Surrogate-model predictions (not calculations):

In₂B₃ [C2/m] was studied in ML-r²SCAN, where its G-modulus equals 38.2 GPa.

Within ML-r²SCAN+U+rVV10, Rb₂Sn₅Mo₂O₆(AsO₄)₂ [P1̄] is found to have a G-modulus of 15.8 GPa.

the PbTiO₃/PbZrₓSn₁₋ₓO₃ (x = 0.5) heterojunction, pseudomorphic on GdScO₃(001) was studied in an ML model of a dielectric-dependent hybrid + spin-orbit coupling (remark: this method failed a lab check), where its conduction band offset ΔE_c (positive if lower in PbTiO₃) equals 0.46 eV.

Within ML-r²SCAN, a (202̄5)-oriented Y₂W₃Fe surface [R3̄m] is found to have an E_vac − E_F of 3.29 eV.